non-crystalline Si0.58Al0.35Y0.07O1.51N0.19
functional: ML-r2SCAN
remark: a learned potential made the glass
predicted gap with tail states: 3.9 eV

amorphous As30Sb8Se62
functional: ML-HSE06
remark: a learned potential made the glass
predicted gap without tail states: 2.1 eV

amorphous Ga85Sc15 oxynitride with 22% N
functional: ML-r2SCAN
remark: a learned potential made the glass
predicted gap with tail states: 2.6 eV

non-crystalline Te59As32Se9
functional: ML-r2SCAN+D3
remark: a learned potential made the glass
predicted gap without tail states: 1.0 eV

non-crystalline Mg0.38Si0.3Y0.26Ta0.06O1.39N0.09
functional: ML-HSE06
remark: a learned potential made the glass
predicted gap with tail states: 4.8 eV

non-crystalline SiO2-MgO-Al2O3 (molar ratio 52.2:39.1:8.7)
functional: ML-HSE06
remark: a learned potential made the glass
predicted gap with tail states: 5.4 eV

non-crystalline La2O3-SiO2-Al2O3 (molar ratio 38.8:56.1:5)
functional: ML-r2SCAN
remark: a learned potential made the glass
predicted gap with tail states: 4.5 eV

non-crystalline Se44As38S9Te9
functional: ML-HSE06
remark: a learned potential made the glass
predicted gap without tail states: 2.1 eV

non-crystalline La0.4Y0.27Si0.25Ti0.08O1.15N0.34
functional: ML-HSE06
remark: a learned potential made the glass
predicted gap with tail states: 3.9 eV

amorphous Ge21Si10Se69
functional: ML-r2SCAN+D3
remark: a learned potential made the glass
predicted gap without tail states: 1.8 eV

non-crystalline Ga0.52Mg0.48O0.68N0.38
functional: ML-r2SCAN
remark: a learned potential made the glass
predicted gap with tail states: 2.3 eV

non-crystalline Se57Sb25Ge13Si5
functional: ML-HSE06
remark: a learned potential made the glass
predicted gap without tail states: 2.0 eV

non-crystalline SiO2-Al2O3-Ta2O5 (molar ratio 63.9:19:17)
functional: ML-HSE06
remark: a learned potential made the glass
predicted gap with tail states: 4.9 eV

amorphous Si62Mg38 oxynitride with 28% N
functional: ML-r2SCAN
remark: a learned potential made the glass
predicted gap with tail states: 3.4 eV

non-crystalline Te69Si19Sb12
functional: ML-r2SCAN+D3
remark: a learned potential made the glass
predicted gap without tail states: 1.2 eV

amorphous Al39La34Si27 oxide
functional: ML-HSE06
remark: a learned potential made the glass
predicted gap with tail states: 5.5 eV

amorphous Ge31S69
functional: ML-r2SCAN+D3
remark: a learned potential made the glass
predicted gap without tail states: 2.4 eV

non-crystalline Al2O3-SrO-SiO2 (molar ratio 31.6:46.1:22.4)
functional: ML-r2SCAN
remark: a learned potential made the glass
predicted gap with tail states: 4.0 eV

non-crystalline Mg0.4Si0.36La0.24O0.83N0.43
functional: ML-HSE06
remark: a learned potential made the glass
predicted gap with tail states: 3.8 eV

amorphous Mg37Sc24As20Ta19 oxide
functional: ML-HSE06
remark: a learned potential made the glass
predicted gap with tail states: 4.9 eV

non-crystalline SiO2-La2O3-Sc2O3 (molar ratio 72.6:21:6.4)
functional: ML-r2SCAN
remark: a learned potential made the glass
predicted gap with tail states: 4.5 eV

non-crystalline SiO2-Al2O3-MgO (molar ratio 61.6:25.8:12.6)
functional: ML-HSE06
remark: a learned potential made the glass
predicted gap with tail states: 5.6 eV

amorphous As72Al24Ti4 oxide
functional: ML-r2SCAN
remark: a learned potential made the glass
predicted gap with tail states: 3.4 eV

non-crystalline Al2O3-SiO2-Y2O3 (molar ratio 48.4:36.1:15.6)
functional: ML-HSE06
remark: a learned potential made the glass
predicted gap with tail states: 5.5 eV

non-crystalline As75Si25
functional: ML-r2SCAN+D3
remark: a learned potential made the glass
predicted gap without tail states: 1.6 eV

non-crystalline SiO2-La2O3-Nb2O5 (molar ratio 58.2:22.7:19.1)
functional: ML-r2SCAN
remark: a learned potential made the glass
predicted gap with tail states: 3.7 eV

non-crystalline Te77As20Ge3
functional: ML-r2SCAN+D3
remark: a learned potential made the glass
predicted gap without tail states: 0.9 eV

non-crystalline Sc2O3-SiO2-Al2O3 (molar ratio 29:55.1:15.9)
functional: ML-r2SCAN
remark: a learned potential made the glass
predicted gap with tail states: 4.2 eV

amorphous Sr45S37Ta18 oxynitride with 10% N
functional: ML-r2SCAN
remark: a learned potential made the glass
predicted gap with tail states: 3.4 eV

non-crystalline Si0.83Sc0.17O1.39N0.35
functional: ML-HSE06
remark: a learned potential made the glass
predicted gap with tail states: 4.6 eV

amorphous Sb41La36Sc23 oxynitride with 30% N
functional: ML-HSE06
remark: a learned potential made the glass
predicted gap with tail states: 3.2 eV

amorphous Si86Y14 oxide
functional: ML-r2SCAN
remark: a learned potential made the glass
predicted gap with tail states: 4.9 eV